Estimates from a network trained on simulations for possibly hypothetical materials (not calculations)

| Formula | Space group | Functional | Longitudinal sound speed [km/s] |
|---|---|---|---|
| EuPtIn | P-62m | ML-DFT-r2SCAN | 3.28 |
| monoclinic AuNi<sub>2</sub>Sc<sub>8</sub> | C2/m | ML-DFT-r2SCAN | 4.96 |